monoclinic Au2Mo4Si5 (space group C2/m) / ML-DFT-r2SCAN / elastic constant (C44): 93.4 GPa
Y3Cu4Ge2 (space group P-62m) / ML-DFT-r2SCAN / elastic constant (C44): 67.0 GPa
tetragonal Cl2F4K8Na4O3 (space group I4/mmm) / ML-DFT-r2SCAN / elastic constant (C44): 16.1 GPa
cubic La2PbS4 (space group Fd-3m) / ML-r2SCAN+rVV10 / elastic constant (C44): 11.0 GPa